Predictions of a model fitted to DFT for possibly hypothetical materials:

compound & space group & method & adsorption energy of chlorine from HSE06 with the D4 dispersion correction [eV] \\
\hline
Al$_3$Au$_2$Ba(11-3) & C2/m, No. 12 & an ML model of the study of adsorption in HSE06+D4 (starting from r²SCAN's structures) & -2.14 \\